Machine-learning estimates (not calculations)

With ML-r2SCAN, we obtain for CaBrF (P4/nmm) a vibrational free energy (600 K) of -144 meV/atom.